Estimates, from a fitted model

# ML-estimated band gap E_g [electron volts]; ML-estimated formation enthalpy [eV per atom]; ML-estimated high-frequency dielectric constant; ML-estimated static dielectric constant; ML-estimated microhardness [gigapascals]
Mo₀.₇₇W₀.₂₃S₂ is 1.98, -1.0, 12, 12.0, 6.2
BaZnTe₀.₁S₀.₉O (space group Cmcm) is 3.38, -2.1, 4.8, 13.5, 3.51
GaAs₀.₄₃P₀.₅₇ is 2.03, -0.47, 10, 11.8, 8.0
Ga₁₀Ba₈B₁₂O₄₁ is 4.59, -2.8, 2.9, 8.8, 6.1
Cs₂Zn₀.₃Cd₀.₇Ge₃Te₈ is 1.12, -0.47, 7.1, 10.6, 1.38
EuLi4P2 is 1.27, -1.0, 7.6, 14.9, 3.51
Nb₂CaAs₂O₁₁ (space group R-3m) is 3.36, -2.4, 3.9, 18.1, 6.2
Ti0.98Sb0.02O2 is 3.22, -3.2, 6.1, 60, 8.2
ReLaAlO₆ is 1.65, -2.8, 5.3, 22.8, 8.8
Li₃.₄Mn₁.₆TeO₆ is 2.82, -2.0, 3.4, 12.4, 3.99
Na2Dy2Ti3O10 is 3.40, -3.3, 4.6, 71, 7.7
Ag1.6Ba6Sn5.4S16 is 1.92, -1.3, 6.2, 15.5, 2.19
In₂ZrS₅ is 1.66, -1.1, 7.9, 26.0, 2.89
Eu₂S₃ is 1.69, -2.2, 7.9, 15.9, 2.93
SnS₁.₅Sr₀.₅ is 1.53, -1.1, 9, 33.9, 1.31
V₂Cu₂S₁.₂₅W₀.₇₅O₁₁ is 1.76, -1.8, 4.5, 10.6, 4.31
Tb₇RbS₁₁ is 2.28, -2.3, 6.3, 17.3, 3.78
Ga0.02B0.98AsTeSe2 is 1.39, -0.12, 9, 14.9, 1.58
BaCFKO3 is 6.29, -2.6, 2.5, 11.7, 2.23
Nb4CaO11 is 3.71, -3.0, 5.1, 40.7, 8.2
ZnEu₂Si₂S₆O is 2.60, -1.7, 4.5, 9.1, 3.15
K₀.₃Rb₂Na₀.₇FeF₆ is 3.92, -2.9, 2.1, 7.1, 2.17
Mn₀.₁₅Co₀.₈₅C₂S₂N₂ is 3.16, 0.11, 4.4, 6.3, 2.52
NRb₃Ta₂Te₁₁ is 0.76, -0.53, 9, 14.8, 1.20